Surrogate-model predictions

Compound & Symmetry & System & Method & Result \\
\hline
C & Fd-3m & Zn on C's site next to interstitial Ni & ML-HSE06 & complex binding energy (Fermi energy at the conduction band edge, energy released on pairing) 0.55 eV \\
diamond cubic Si & Fd-3m & Be on Si's site next to interstitial Li & ML-predicted HSE06 & complex binding energy (Fermi energy at the conduction band edge, energy released on pairing) 0.98 eV \\
anatase (titanium dioxide) & - & complex of substitutional P on the Ti site and substitutional Sc on the Ti site & ML-HSE06 & complex binding energy (Fermi energy at mid-gap, energy released on pairing) 0.24 eV \\
ordered Hf0.5Zr0.5O2 & Pc, No. 7 & complex of substitutional Ca on the Hf site and substitutional Ti on the Hf site, an ordered alloy & estimated HSE06 & complex binding energy (Ca_{Hf}^{2-} + Ti_{Hf}^{2-} ⇌ (Ca_{Hf}-Ti_{Hf})^{4-}, energy released on pairing) -0.57 eV \\
alpha-quartz silica & - & complex of substitutional Hf on the Si site and Cr in an interstitial position & ML-predicted HSE06 & complex binding energy (Hf_{Si}^{0} + Cr_{i}^{-} ⇌ (Hf_{Si}-Cr_{i})^{-}, energy released on pairing) 0.97 eV \\
wurtzite ZnO & P63mc & F on O's site next to Si on Zn's site & ML-estimated HSE06 & complex binding energy (Fermi energy at the valence band edge, energy released on pairing) -1.35 eV \\
gallium nitride & - & complex of H in an interstitial position and Na in an interstitial position & surrogate HSE06 & complex binding energy (Fermi energy at the valence band edge, energy released on pairing) -0.22 eV \\
alpha-Al2O3 & R-3c & Ga on Al's site next to interstitial N & estimated HSE06 & complex binding energy (Fermi energy at the valence band edge, energy released on pairing) 0.15 eV \\
4H-silicon carbide & - & complex of substitutional Hf on the Si site and substitutional O on the C site & ML-estimated HSE06 & complex binding energy (Fermi energy at the conduction band edge, energy released on pairing) 1.41 eV \\
bixbyite In2O3 & Ia-3 & Ga on In's site next to interstitial Cu & ML-estimated HSE06 & complex binding energy (neutral defects, energy released on pairing) 0.39 eV \\
2H-WS2 & P63/mmc & B on W's site next to Nb on W's site & ML-estimated HSE06 & complex binding energy (B_{W}^{0} + Nb_{W}^{-} ⇌ (B_{W}-Nb_{W})^{-}, energy released on pairing) 0.18 eV \\
zinc selenide & - & complex of substitutional C on the Se site and substitutional Si on the Se site & ML-HSE06 & complex binding energy (Fermi energy at mid-gap, energy released on pairing) 0.63 eV \\
HfO2 & Pca21 & Lu on Hf's site next to P on O's site & surrogate HSE06 & complex binding energy (neutral defects, energy released on pairing) 2.45 eV \\
monoclinic gallium oxide & - & complex of substitutional Ge on the Ga site and substitutional Zn on the Ga site & ML-predicted HSE06 & complex binding energy (Ge_{Ga}^{+} + Zn_{Ga}^{-} ⇌ (Ge_{Ga}-Zn_{Ga})^{0}, energy released on pairing) 0.52 eV \\
CuAu-type In0.5Ga0.5As & - & complex of substitutional Al on the Ga site and substitutional Ta on the Ga site, an ordered alloy & estimated HSE06 & complex binding energy (Al_{Ga}^{0} + Ta_{Ga}^{0} ⇌ (Al_{Ga}-Ta_{Ga})^{0}, energy released on pairing) 0 eV \\
rhombohedral LaAlO3 & R-3c & F on O's site next to Sr on La's site & estimated HSE06 & complex binding energy (F_{O}^{+} + Sr_{La}^{-} ⇌ (F_{O}-Sr_{La})^{0}, energy released on pairing) 0.23 eV \\
zinc-blende GaAs & F-43m & Ga on As's site next to Mg on Ga's site & surrogate HSE06 & complex binding energy (Ga_{As}^{+} + Mg_{Ga}^{-} + h⁺ ⇌ (Ga_{As}-Mg_{Ga})^{+}, energy released on pairing) 0.84 eV \\
magnesium oxide & - & magnesium–oxygen divacancy & ML-predicted HSE06 & complex binding energy (neutral defects, energy released on pairing) 7.04 eV \\
indium phosphide & - & complex of substitutional Cd on the In site and substitutional Li on the In site & estimated HSE06 & complex binding energy (Fermi energy at mid-gap, energy released on pairing) -0.41 eV \\
cuprous oxide & Pn-3m, No. 224 & complex of substitutional I on the O site and substitutional Zr on the Cu site & ML-estimated HSE06 & complex binding energy (Fermi energy at the valence band edge, energy released on pairing) -0.24 eV \\
gallium antimonide & - & complex of Ga on the Sb site and substitutional Nb on the Ga site & ML-predicted HSE06 & complex binding energy (neutral defects, energy released on pairing) 0.47 eV \\
germanium & - & complex of substitutional Cr and Li in an interstitial position & estimated HSE06 & complex binding energy (Fermi energy at the valence band edge, energy released on pairing) 0.17 eV \\
c-boron nitride & - & complex of substitutional P on the N site and substitutional Sc on the B site & ML-predicted HSE06 & complex binding energy (neutral defects, energy released on pairing) -0.77 eV \\
molybdenite (molybdenum disulfide) & P6_3/mmc, No. 194 & complex of substitutional I on the S site and a S vacancy defect & ML-estimated HSE06 & complex binding energy (I_{S}^{+} + v_{S}^{-} ⇌ (I_{S}-v_{S})^{0}, energy released on pairing) 0.62 eV \\
β-Si3N4 & P63/m & Sn on Si's site next to a vacancy of N & ML-estimated HSE06 & complex binding energy (neutral defects, energy released on pairing) 1.97 eV \\
aluminum nitride & - & complex of an Al vacancy defect and Li in an interstitial position & surrogate HSE06 & complex binding energy (neutral defects, energy released on pairing) 6.02 eV \\
2H-tungsten diselenide & - & complex of substitutional Ca on the W site and substitutional Sn on the W site & ML-predicted HSE06 & complex binding energy (Ca_{W}^{0} + Sn_{W}^{0} ⇌ (Ca_{W}-Sn_{W})^{0}, energy released on pairing) 0.72 eV \\
zinc blende Si0.5Ge0.5 & - & complex of Be in an interstitial position and Na in an interstitial position, an ordered alloy & ML-HSE06 & complex binding energy (Fermi energy at the valence band edge, energy released on pairing) -0.41 eV \\
rutile GeO2 & P42/mnm & Al on Ge's site next to interstitial Li & ML-estimated HSE06 & complex binding energy (Al_{Ge}^{-} + Li_{i}^{+} ⇌ (Al_{Ge}-Li_{i})^{0}, energy released on pairing) 0.52 eV \\